# Machine-learning estimates for materials that may not exist (not first-principles results)

cubic Mn7Si (Fm-3m, No. 225) was studied in ML-DFT-r2SCAN, where its vibrational free energy (100 K) equals 35 meV/atom.
Within ML-r2SCAN+rVV10, Li2ReCl6 (R-3) is found to have a vibrational free energy (100 K) of 33 meV/atom.
Tl2CaNpS4 (C2/c) was studied in ML-r2SCAN+rVV10, where its vibrational free energy (100 K) equals 19 meV/atom.
Within ML-DFT-r2SCAN, hexagonal Ti3Mg (P6_3/mmc, No. 194) is found to have a vibrational free energy (100 K) of 36 meV/atom.
Within ML-DFT-r2SCAN, TaAl4VSb2O16 (Cmmm) is found to have a vibrational free energy (100 K) of 81 meV/atom.
Within ML-r2SCAN+rVV10, Tl2TeS3 (Pnma) is found to have a vibrational free energy (100 K) of 13 meV/atom.
orthorhombic MgP2Ga12 (Pnma, No. 62) was studied in ML-DFT-r2SCAN, where its vibrational free energy (100 K) equals 24 meV/atom.
Within ML-r2SCAN+U, monoclinic Ni2P2O7 (P2_1/c, No. 14) is found to have a vibrational free energy (100 K) of 91 meV/atom.
triclinic Al5ZnAg3Hg6Te4S12 (P-1, No. 2) was studied in ML-DFT-r2SCAN, where its vibrational free energy (100 K) equals 26 meV/atom.
monoclinic Sr2AlMoO6 (P2_1/c, No. 14) was studied in ML-r2SCAN+U, where its vibrational free energy (100 K) equals 62 meV/atom.
hexagonal Nb2ZnC (P6_3/mmc, No. 194) was studied in ML-DFT-r2SCAN, where its vibrational free energy (100 K) equals 50 meV/atom.
tetragonal ScPd2Au (P4/mmm, No. 123) was studied in ML-DFT-r2SCAN, where its vibrational free energy (100 K) equals 20 meV/atom.